Surrogate-model predictions

cubic PrCd(111) on an orthorhombic RuGa2(001) substrate by ML-r2SCAN+rVV10 (remark: this method failed a lab check: work of separation) -> work per unit area to separate the interface into two free surfaces 2.6 J/m^2